# Machine-learning estimates for possibly hypothetical materials (not simulated directly)

[ML-r2SCAN] amorphous Al₄₆P₃₁H₂₃ (at.%, 1.751 g/cm3) (remark: a learned potential made the glass): static dielectric constant = 9.9